Surrogate-model predictions

| crystal | theory | remark | work of separation [J/m²] |
|---|---|---|---|
| Amm2 BaTiO3(100) on I-42d MgGeP2(001) | ML-estimated r2SCAN+rVV10 | - | 1.14 |
| film of NiSb2(110) on Al(100) | ML-estimated r2SCAN+rVV10 | - | 2.15 |
| Pnma HfSi(210) on Fm-3m RbCl(100) | ML-estimated r2SCAN+rVV10 | this method failed a lab check: work of separation | 0.38 |
| film of Nb5Te4(110) on Pb(111) | ML-estimated r2SCAN+rVV10 | - | 0.57 |
| film of Cu(111) on SrZn2As2(0001) | ML-estimated r2SCAN+rVV10 | this method failed a lab check: work of separation | 1.58 |
| film of ZrIr3(110) on Si(110) | ML-estimated r2SCAN+rVV10 | this method failed a lab check: work of separation | 5.29 |
| C2/m Ga4GeO8(20-1) on Pnnm InS(010) | ML-estimated r2SCAN+rVV10 | - | 0.92 |
| film of BiF3(100) on ZrS2(0001) | ML-estimated r2SCAN+rVV10 | - | 0.29 |
| film of BaAg2(112) on TiC(100) | ML-estimated r2SCAN+rVV10 | - | 1.41 |
| P-4m2 InGaAs2(100) [zincblende (110)] on Pnma SrSnO3(001) | ML-estimated r2SCAN+rVV10 | - | 1.39 |
| film of PdAs2(110) on HoAs(100) | ML-estimated r2SCAN+rVV10 | - | 1.23 |
| film of CuAu(101) on valentinite-type Sb2O3(100) | ML-estimated r2SCAN+rVV10 | this method failed a lab check: a work of adhesion's change between two substrates | 0.47 |
| film of TiSe2(0001) on LaCuOSe(101) | ML-estimated r2SCAN+rVV10 | this method failed a lab check: work of separation | 0.61 |
| Bi(0001) on CaMoO4(112) (scheelite structure) | ML-estimated r2SCAN+rVV10 | this method failed a lab check: a work of adhesion's change between two substrates | 0.32 |
| film of TiAl(101) on CrB-type VB(101) | ML-estimated r2SCAN+rVV10 | this method has passed no lab check, and failed one on pairs that react | 4 |
| film of Fe4N(100) on Ba4Sb2O(001) | ML-estimated r2SCAN+rVV10 | this method failed a lab check: work of separation | 1.32 |